Learned estimates of DFT results.

Crystal  Symmetry  Case  Functional  Lattice thermal diffusivity [mm²/s]
CeCaBaO₄  Pmc2₁  at 300 kelvin  ML-r2SCAN meta-GGA  1.03